Task: estimate the ML-r²SCAN+rVV10 result for PtB3Te8 (space group R-3m, no. 166).
Answer: estimated bandgap 0.00 eV

Q: What does ML-r2SCAN give for Sc2Ti4Si6Ag3Mo3 (space group P1, no. 1)?
A: The estimated bandgap is 0.00 eV.

Q: What does ML-r2SCAN give for ZrOsB4 (space group Pbam)?
A: The estimated bandgap is 0.00 eV.

Task: estimate the ML-r²SCAN+U result for NiTlP3O9 (space group R3, no. 146).
Answer: estimated bandgap 4.61 eV

Q: What does ML-r²SCAN+U give for NiScF6 (space group Cmmm, no. 65)?
A: The estimated bandgap is 1.38 eV.

Q: What does ML-r²SCAN+rVV10 give for YP (space group P63/mmc, no. 194)?
A: The estimated bandgap is 0.00 eV.

Q: What does ML-PBEsol give for Be12Cu2Pd3Hf (space group Imm2, no. 44)?
A: The estimated bandgap is 0.00 eV.

Q: What does ML-r2SCAN give for Ba5GeSi2 (space group I4/mcm)?
A: The estimated bandgap is 0.00 eV.

Task: estimate the ML-r2SCAN result for Ta3Zn3NiAg2 (space group R3).
Answer: estimated bandgap 0.00 eV

Task: estimate the ML-r2SCAN result for MnTaP2O12S (space group Cc, no. 9).
Answer: estimated bandgap 1.05 eV

Task: estimate the ML-r2SCAN result for Zn2Bi9Mn (space group P4/mmm, no. 123).
Answer: estimated bandgap 0.00 eV

Task: estimate the ML-r²SCANh result for SrZn31O16S16 (space group C2).
Answer: estimated bandgap 2.38 eV

Task: estimate the ML-r2SCAN result for Sn6Ag3NiCa (space group P4/mbm, no. 127).
Answer: estimated bandgap 0.00 eV

Task: estimate the ML-r²SCAN+rVV10 result for LiCr9Co6P12O50 (space group P-1).
Answer: estimated bandgap 1.43 eV

Task: estimate the ML-r2SCAN result for NiPtAu2 (space group R3m).
Answer: estimated bandgap 0.00 eV

Task: estimate the ML-r2SCAN result for Rh6Co7UZr3 (space group R3, no. 146).
Answer: estimated bandgap 0.00 eV